{"compound": "Zr-Bi-Nb-O glass (cation ratio Zr:Bi:Nb = 54:33:13)", "method": "ML-r2SCAN with HSE06's shift", "remark": "a learned potential made the glass; this method failed a lab check", "predicted Tauc band gap [eV]": 3.84}
{"compound": "Si-As-Ga glass (27 at.% As and 22 at.% Ga, balance Si)", "method": "ML-r2SCAN with HSE06's shift", "remark": "a learned potential made the glass; this method failed a lab check", "predicted Tauc band gap [eV]": 1.31}
{"compound": "amorphous Nb39Co35Ge14Hf12 oxide", "method": "ML-r2SCAN with HSE06's shift", "remark": "a learned potential made the glass; this method failed a lab check", "predicted Tauc band gap [eV]": 4.20}
{"compound": "Si26.7La10.9O47.4N15 glass", "method": "ML-r2SCAN with HSE06's shift", "remark": "a learned potential made the glass; this method failed a lab check", "predicted Tauc band gap [eV]": 5.10}
{"compound": "La31.3Si10.4O39N19.2 glass", "method": "ML-r2SCAN with HSE06's shift", "remark": "a learned potential made the glass; this method failed a lab check", "predicted Tauc band gap [eV]": 3.42}
{"compound": "(Te0.63Hf0.37)O2 glass", "method": "ML-r2SCAN with HSE06's shift", "remark": "a learned potential made the glass; this method failed a lab check", "predicted Tauc band gap [eV]": 3.78}
{"compound": "Te-Ge-S glass (18 at.% Ge and 13 at.% S, balance Te)", "method": "ML-r2SCAN with HSE06's shift", "remark": "a learned potential made the glass; this method failed a lab check", "predicted Tauc band gap [eV]": 0.68}
{"compound": "S-Se-Sb-Te glass (29 at.% Se, 20 at.% Sb and 15 at.% Te, balance S)", "method": "ML-r2SCAN with HSE06's shift", "remark": "a learned potential made the glass; this method failed a lab check", "predicted Tauc band gap [eV]": 1.08}
{"compound": "Ga40.8B3.5O34N21.7 glass", "method": "ML-r2SCAN with HSE06's shift", "remark": "a learned potential made the glass; this method failed a lab check", "predicted Tauc band gap [eV]": 2.92}
{"compound": "Al19.5Lu18.6Si6.2O27.8N27.8 glass", "method": "ML-r2SCAN with HSE06's shift", "remark": "a learned potential made the glass; this method failed a lab check", "predicted Tauc band gap [eV]": 4.00}
{"compound": "In-Si-Al-O glass (cation ratio In:Si:Al = 64:23:13)", "method": "ML-r2SCAN with HSE06's shift", "remark": "a learned potential made the glass; this method failed a lab check", "predicted Tauc band gap [eV]": 2.98}
{"compound": "Bi-W-Si-Ge-O glass (cation ratio Bi:W:Si:Ge = 34:27:21:18)", "method": "ML-r2SCAN with HSE06's shift", "remark": "a learned potential made the glass; this method failed a lab check", "predicted Tauc band gap [eV]": 4.08}